## NbSSe4 in P2/m
ML-r²SCAN+rVV10 results
free-carrier plasma frequency: 2.91 eV